At the ML-r2SCAN level, Na3Li2Tl3Cu2Ni2Bi6 (space group P-1) shows an E-modulus of 40.0 GPa.